Surrogate-model predictions

Ru(101̄0) [P6₃/mmc] on a BiOCl(001) [P4/nmm] substrate was studied in ML-estimated r2SCAN+rVV10 (remark: this method failed a lab check: work of separation), where its work per unit area to separate the interface into two free surfaces equals 0.76 J/m^2. Within ML-estimated r2SCAN+rVV10, CoSn(0001) [P6/mmm] on a CrB(111) [Cmcm] substrate is found to have a work per unit area to separate the interface into two free surfaces of 4.08 J/m^2. Within ML-estimated r2SCAN+rVV10, P63/mmc Na3P(0001) on P-6m2 GaSe(0001) is found to have a work per unit area to separate the interface into two free surfaces of 0.31 J/m^2. Within ML-estimated r2SCAN+rVV10, Pa-3 CoS2(100) on P4/nmm CaHI(001) (remark: this method failed a lab check: work of separation) is found to have a work per unit area to separate the interface into two free surfaces of 0.35 J/m^2. Within ML-estimated r2SCAN+rVV10, TiW(111) [Fd3̄m] [bcc (111)] on a CaO₂(001) [I4/mmm] substrate (remark: this method failed a lab check: work of separation) is found to have a work per unit area to separate the interface into two free surfaces of 9.27 J/m^2. P4/mmm TaRu(101) on Pm-3m BaSnO3(110) was studied in ML-estimated r2SCAN+rVV10 (remark: this method failed a lab check: work of separation), where its work per unit area to separate the interface into two free surfaces equals 3.25 J/m^2. Within ML-estimated r2SCAN+rVV10, P6/mmm TiB2(10-12) on P-3m1 CaZn2As2(0001) (remark: this method failed a lab check: work of separation) is found to have a work per unit area to separate the interface into two free surfaces of 2.06 J/m^2. CuBS₂(110) [I4̄2d] on a LiCoO₂(101̄4) [R3̄m] substrate was studied in ML-estimated r2SCAN+rVV10, where its work per unit area to separate the interface into two free surfaces equals 0.57 J/m^2. a film of Ag(001) on ZnAl₂O₄(001) was studied in ML-estimated r2SCAN+rVV10 (remark: this method failed a lab check: a work of adhesion's change between two substrates), where its reversible work per unit area to separate the interface into two free surfaces equals 0.81 J/m^2. P63/mmc Zr(0001) on P4/mmm FeNi(001) was studied in ML-estimated r2SCAN+rVV10, where its work per unit area to separate the interface into two free surfaces equals 3.88 J/m^2. TiB₂(0001) [P6/mmm] on a Ti₂AlC(0001) [P6₃/mmc] substrate was studied in ML-estimated r2SCAN+rVV10, where its work per unit area to separate the interface into two free surfaces equals 8.42 J/m^2. Within ML-estimated r2SCAN+rVV10, YSi₂(101̄0) [P6/mmm] on a MgAl₂Se₄(0001) [R3̄m] substrate (remark: this method failed a lab check: work of separation) is found to have a work per unit area to separate the interface into two free surfaces of 0.27 J/m^2. F-43m InSb(110) on P3m1 CuScS2(11-20) was studied in ML-estimated r2SCAN+rVV10, where its work per unit area to separate the interface into two free surfaces equals 0.58 J/m^2. BiCuS₂(001) [Pnma] on an AgScSe₂(101̄2) [P3̄m1] substrate was studied in ML-estimated r2SCAN+rVV10, where its work per unit area to separate the interface into two free surfaces equals 0.52 J/m^2. TaIr₃(100) [Pm3̄m] on a Pd₃Te₂(021) [Cmcm] substrate was studied in ML-estimated r2SCAN+rVV10, where its work per unit area to separate the interface into two free surfaces equals 4 J/m^2. Within ML-estimated r2SCAN+rVV10, Nb₅Si₃(101) [I4/mcm] on a Cr₂O₃(011̄2) [R3̄c] substrate (remark: this method failed a lab check: work of separation) is found to have a work per unit area to separate the interface into two free surfaces of 2.87 J/m^2. Within ML-estimated r2SCAN+rVV10, a film of Pt(001) on C54-structured TiSi₂(111) (remark: this method has passed no lab check, and failed one on pairs that react) is found to have a reversible work per unit area to separate the interface into two free surfaces of 4.56 J/m^2. TmMg(100) [Pm3̄m] on a CdP₂(100) [Pna2₁] substrate was studied in ML-estimated r2SCAN+rVV10 (remark: this method failed a lab check: work of separation), where its work per unit area to separate the interface into two free surfaces equals 2.26 J/m^2. CrSb(0001) [P6₃/mmc] on a CrB₄(001) [Pnnm] substrate was studied in ML-estimated r2SCAN+rVV10, where its work per unit area to separate the interface into two free surfaces equals 3.06 J/m^2. I-4 ZnAl2Te4(100) on Pbam PbZrO3(001) was studied in ML-estimated r2SCAN+rVV10, where its work per unit area to separate the interface into two free surfaces equals 0.33 J/m^2. Within ML-estimated r2SCAN+rVV10, P4/mmm MnPt(001) on Pm-3m Ba3SnO(110) is found to have a work per unit area to separate the interface into two free surfaces of 1.23 J/m^2. Within ML-estimated r2SCAN+rVV10, Mo₃Si(110) [Pm3̄n] on an Ac(111) [Fm3̄m] substrate is found to have a work per unit area to separate the interface into two free surfaces of 3.01 J/m^2. Within ML-estimated r2SCAN+rVV10, CaCO₃(101̄4) [R3̄c] on a MgSiN₂(010) [Pna2₁] substrate is found to have a work per unit area to separate the interface into two free surfaces of 1.03 J/m^2. Within ML-estimated r2SCAN+rVV10, TiRu(100) [Pm3̄m] on a HfO₂(101) [P4₂/nmc] substrate (remark: this method failed a lab check: work of separation) is found to have a work per unit area to separate the interface into two free surfaces of 2.7 J/m^2. Within ML-estimated r2SCAN+rVV10, Ni(111) on NiSi(111) (MnP structure) (remark: this method has passed no lab check, and failed one on pairs that react) is found to have a reversible work per unit area to separate the interface into two free surfaces of 4.09 J/m^2. Within ML-estimated r2SCAN+rVV10, P4/mcc NbTe4(100) on P-6m2 LiPd(10-10) is found to have a work per unit area to separate the interface into two free surfaces of 1.57 J/m^2. Cmcm ScSi(010) on Pmmn Ag3Sn(001) was studied in ML-estimated r2SCAN+rVV10, where its work per unit area to separate the interface into two free surfaces equals 1.72 J/m^2. Within ML-estimated r2SCAN+rVV10, NbO(100) [Pm3̄m] on a Ba₂In₂O₅(100) [Ima2] substrate (remark: this method failed a lab check: work of separation) is found to have a work per unit area to separate the interface into two free surfaces of 2.95 J/m^2. a film of Rh(001) on diamond-structured C(110) was studied in ML-estimated r2SCAN+rVV10 (remark: this method failed its lab check), where its reversible work per unit area to separate the interface into two free surfaces equals 5.17 J/m^2. Within ML-estimated r2SCAN+rVV10, Ce(111) on PbWO4(001) (scheelite structure) (remark: this method failed a lab check: a work of adhesion's change between two substrates) is found to have a reversible work per unit area to separate the interface into two free surfaces of 1.43 J/m^2. GaN(110) [F4̄3m] on a Ca₃WO₆(010) [P2₁/c] substrate was studied in ML-estimated r2SCAN+rVV10, where its work per unit area to separate the interface into two free surfaces equals 1.92 J/m^2. Aea2 Si2CN4(100) on R-3c AlF3(11-20) was studied in ML-estimated r2SCAN+rVV10, where its work per unit area to separate the interface into two free surfaces equals 1.28 J/m^2.